# Surrogate-model predictions for possibly hypothetical materials

Calculations on Gd<sub>3</sub>Al<sub>4</sub>FeO<sub>12</sub> in #173 with ML-r²SCANh yield an electronic permittivity of 3.96. With ML-PBEsol, we obtain for La6Sb4O12Se3 in Fd-3m an electronic permittivity of 7.36. Calculations on Ba3Sb2O2(VO4)4 in Fd-3m with ML-r²SCAN yield an electronic permittivity of 3.55. With ML-HSE06, we obtain for NaGaGeO<sub>4</sub> in #62 an electronic permittivity of 3.08. With ML-HSE06, we obtain for Mn<sub>9</sub>Fe<sub>4</sub>O<sub>24</sub> in #8 an electronic permittivity of 6.26. Calculations on ordered K<sub>0.25</sub>Rb<sub>0.75</sub>Al<sub>5</sub>S<sub>8</sub> in #15 with ML-r²SCAN yield an electronic permittivity by r2SCAN of 4.07. Calculations on ZnInGa<sub>2</sub>As<sub>3</sub>Te in #160 with ML-r²SCAN yield an electronic permittivity by r2SCAN of 11.6. Calculations on C<sub>7</sub>H<sub>4</sub>N<sub>3</sub>OTl in #14 with ML-r²SCAN yield an electronic permittivity by r2SCAN of 3.54. Calculations on BaAu<sub>3</sub>GaS<sub>4</sub> in #61 with ML-HSE06 yield an electronic permittivity of 6.01. With ML-r²SCAN, we obtain for ScAuS<sub>2</sub> in #166 an electronic permittivity by r2SCAN of 7.06. With ML-r²SCAN, we obtain for Ra<sub>3</sub>Sb<sub>2</sub>O<sub>8</sub> in #166 an electronic permittivity by r2SCAN of 3.39. Calculations on C<sub>18</sub>H<sub>16</sub>O<sub>3</sub> in #2 with ML-HSE06 yield an electronic permittivity of 2.93.